Estimates, from a fitted model

# ML-estimated band gap [eV]; ML-estimated optical dielectric constant; ML-estimated formation enthalpy [eV/atom]; ML-estimated highest phonon frequency [cm⁻¹]; ML-estimated modulus of compression [gigapascals]
Ag2ZnSiSe4 | 2.36 6.5 -0.48 420 55
Ba3SiSb2Te8 | 0.63 11.5 -0.9 350 26
Ba0.5Pb0.5Se | 1.52 8.1 -1.4 140 38
ZnAgAsS3 | 2.12 6.8 -0.41 390 39
Sn2Zn5Cs2Se7S3 | 2.25 5.2 -0.9 360 26
Ca1.6Sr0.4YbNbCe0.018O6.036 | 3.76 4.00 -3.5 780 140
GeP2S6 | 2.78 5.2 -0.33 610 14
Ca3V2Mo4O16 | 1.55 3.93 -2.5 960 59
BiK3Br6 | 2.82 3.40 -1.5 180 13
GeTeOs2Se5 | 0.84 14.3 -0.34 290 59
Ba0.4Cd0.6PSe3 | 2.44 6.6 -0.73 450 31
SnHgCs2Te4 | 1.11 6.7 -0.68 200 15
AuBiAs2S6 | 1.38 10.2 -0.17 400 30
VMoC0.04O4.96 (P4/n) | 1.61 4.36 -2.2 1000 29
Ba1.88Ta15O22.4S9.6 | 0.47 9.2 -2.5 710 120
Ge0.3Sn0.7Se | 0.92 15.3 -0.42 210 36